These calculated values have been blurred a little, so none is exact.

In approximate DFT-r2SCAN, the ΔE_seg per defect associated with a (11-21) grain boundary in Ru with C in hole 1 and B in hole 2 is -0.2 eV.
For a nearest-neighbor Ga(Si)–O(C) pair in 4H-SiC, the charge-state transition level (0/+) referenced to the VBM at the approximate DFT-r2SCAN level of theory is 1.97 eV.
We consider a nearest-neighbor Hf(Ge)–Vac(Ge) pair in quartz-type GeO2 (remark: Hf_Ge–v_Ge(-4) may not be converged), for which the approximate DFT-HSE06 metastable charge-state transition level (4−/3−) referenced to the VBM is 3.83 eV.
The entry for S on O's site next to a vacancy of Hf in monoclinic HfO2 (P21/c) (remark: the host may rearrange around S_O–v_Hf(+4); S_O–v_Hf(0) can rearrange into a lower defect; S_O–v_Hf can rearrange into a lower defect) records the approximate PBE0 charge-state transition level (0/4+) referenced to the VBM as 2.17 eV.
Q: What is the approximate DFT-r2SCAN interfacial segregation energy relative to bulk In0.5Ga0.5As for substitutional O on the As or P site at the In0.5Ga0.5As/InP(001) heterointerface (1.43×10¹⁴/cm²)? A: about -0.23 eV.
As for Pr2O2Te(102) (I4/mmm) covered by MoO3(100) (Pnma) (remark: 4f levels left out), the CBO (MoO3 relative to Pr2O2Te) with approximate r2SCAN+rVV10 with HSE06 band edges comes out at -1.7 eV.
Approximate DFT-HSE06 binding energy of the complex for neutral defects (> 0 is attractive) for a nearest-neighbor Al(Zn)–S(O) pair in wurtzite ZnO: about -0.5 eV.
In approximate DFT-HSE06, the charge-state transition level (2+/4+) under the CBM associated with a nearest-neighbor Vac(O)–Vac(O) pair in cubic In2O3 is 1.71 eV.
Here the ΔE_seg per defect for the ruthenium (10-12) grain boundary co-doped with carbon (interstitial site 3) and sulfur (tight substitutional site) is given by approximate r2SCAN (Ansatz, on a learned potential's structure, grain ang: 15, mesh ang: 48, relaxed ang: 10) as -1.29 eV.
[approximate PBE0] The charge-state transition level (2−/−) referenced to the VBM for Ga on Sn's site next to In on Sn's site in rutile SnO2 (P42/mnm) is 1.96 eV.
According to approximate r2SCAN+rVV10 with HSE06 band edges, the VBO (Ag2SO4 relative to InP) for InP(110) (F-43m) covered by Ag2SO4(011) (Fddd) equals about -1.81 eV.
Q: What is the approximate r2SCAN+rVV10 with HSE06 band edges VBO (ScN relative to CdAs2O6) for CdAs2O6(10-10) (P-31m) covered by ScN(100) (Fm-3m)? A: 4.69 eV.
Checked the approximate r2SCAN+rVV10 with HSE06 band edges VBO (Sr2TiO4 relative to PtP2) for PtP2(100) (Pa-3) covered by Sr2TiO4(001) (I4/mmm) and got -3.37 eV.
If approximate r2SCAN (VASP, on a learned potential's structure, cutoff ev: 450, mesh ang: 32) is used for the Cu Σ7(123) GB with interstitial C at site 2, the resulting ΔE_seg per defect is -0.87 eV.
What does approximate r2SCAN (VASP, relaxed) give for the ΔSBH for electrons of S substituting for Si on the film side of the interface between Si and amorphous Ti0.50Si0.50 (sample 7, site 3, coordinated by 7 Ti and 1 Si)? about -0.12 eV.
Next is an In2Se3-tet/GeSe van der Waals heterostructure, where approximate r2SCAN+rVV10 with HSE06 band edges puts the CBO (In2Se3-tet relative to GeSe) at -0.97 eV.
